Estimated by a model fitted to DFT

cubic GeTe(100) with a cubic TaN(100) overlayer | surrogate r2SCAN+rVV10 (remark: this method failed a lab check: work of separation) | work of separation: 1.8 J/m²
P-3m1 HfS2(0001) on Pn-3m SiC2N4(111) | surrogate r2SCAN+rVV10 | work of separation: 0.6 J/m²
hexagonal NbN(10-10) with a cubic Pd13Te3(100) overlayer | surrogate r2SCAN+rVV10 | work of separation: 1.9 J/m²
cubic SrPd2(111) with a trigonal Co2AlSi2(01-11) overlayer | surrogate r2SCAN+rVV10 | work of separation: 2.1 J/m²
tetragonal Nb3B2(110) with a cubic Laves phase PrPt2(110) overlayer | surrogate r2SCAN+rVV10 | work of separation: 4.1 J/m²
cubic YH2(111) with a tetragonal NbP(103) overlayer | surrogate r2SCAN+rVV10 | work of separation: 2 J/m²
cubic K2SnCl6(100) with a rock-salt LiH(100) overlayer | surrogate r2SCAN+rVV10 | work of separation: 0.2 J/m²
cubic InAs(100) with a tetragonal Sn(100) overlayer | surrogate r2SCAN+rVV10 (remark: this method failed a lab check: work of separation) | work of separation: 0.9 J/m²
V(110) on N-ended TaN(0001) (tungsten carbide structure) | surrogate r2SCAN+rVV10 (remark: this method has passed no lab check, and failed one on pairs that react) | work of separation: 7 J/m²
R-3m Ti5Al2C3(0001) on P63/mcm Hf5Ge3(0001) | surrogate r2SCAN+rVV10 | work of separation: 3.9 J/m²
tetragonal InBi(001) with a tetragonal Ti5Se4(110) overlayer | surrogate r2SCAN+rVV10 | work of separation: 0.5 J/m²
Fm-3m La(111) on Pna21 CdP2(100) | surrogate r2SCAN+rVV10 (remark: this method failed a lab check: work of separation) | work of separation: 1.7 J/m²
P-31m BaSb2O6(10-12) on F-43m ZnS(110) | surrogate r2SCAN+rVV10 | work of separation: 0.9 J/m²
β-BeO2H2(011) with a tetragonal MoSi2(101) overlayer | surrogate r2SCAN+rVV10 (remark: this method failed a lab check: work of separation) | work of separation: 0.7 J/m²
CsCl-type NdZn(100) with a cubic SrPd2(100) overlayer | surrogate r2SCAN+rVV10 | work of separation: 2.6 J/m²
Cu(001) coating on WO3(001) | surrogate r2SCAN+rVV10 (remark: this method failed a lab check: a work of adhesion's change between two substrates) | work of separation: 0.9 J/m²
cubic Ge(111) with an orthorhombic SiS2(100) overlayer | surrogate r2SCAN+rVV10 | work of separation: 0.3 J/m²
Fm-3m ScS(100) on Pm-3m MgAu(110) | surrogate r2SCAN+rVV10 | work of separation: 1 J/m²
trigonal Ni2In3(0001) with a C49 ZrSi2(010) overlayer | surrogate r2SCAN+rVV10 | work of separation: 2.6 J/m²
cubic CaO(100) with a trigonal Pr2O2S(0001) overlayer | surrogate r2SCAN+rVV10 | work of separation: 0.8 J/m²
cubic Si(110) with a tetragonal Zr3Te(110) overlayer | surrogate r2SCAN+rVV10 (remark: this method failed a lab check: work of separation) | work of separation: 4.2 J/m²
tetragonal NbPd3(001) with an α-Pt2Si(100) overlayer | surrogate r2SCAN+rVV10 | work of separation: 4 J/m²
Td-TaIrTe4(001) with a trigonal TiTe2(0001) overlayer | surrogate r2SCAN+rVV10 | work of separation: 0.3 J/m²
cubic NdSe(100) with an α2-Ti3Al(0001) overlayer | surrogate r2SCAN+rVV10 | work of separation: 2 J/m²
cubic HfN(100) with a bcc Na(100) overlayer | surrogate r2SCAN+rVV10 | work of separation: 0.6 J/m²
I4/m Ti4O5(101) on Pnma SrZnO2(001) | surrogate r2SCAN+rVV10 (remark: this method failed a lab check: work of separation) | work of separation: 2.5 J/m²
Nb(110) coating on β-gallia-structured Ga2O3(010) | surrogate r2SCAN+rVV10 (remark: this method failed a lab check: a work of adhesion's change between two substrates) | work of separation: 3.4 J/m²
Pca21 CoAsS(010) on I41/amd TiO2(112) | surrogate r2SCAN+rVV10 | work of separation: 0.9 J/m²
cubic RuAl(110) with a hexagonal NdGa2(0001) overlayer | surrogate r2SCAN+rVV10 | work of separation: 3.5 J/m²
tetragonal SrNb4O6(001) with a C15 YNi2(110) overlayer | surrogate r2SCAN+rVV10 | work of separation: 2.1 J/m²
hexagonal LaSeF(10-10) with a rhombohedral KLaO2(10-14) overlayer | surrogate r2SCAN+rVV10 | work of separation: 0.5 J/m²
rhombohedral CsGeI3(11-20) with a cubic InP(110) overlayer | surrogate r2SCAN+rVV10 | work of separation: 0.3 J/m²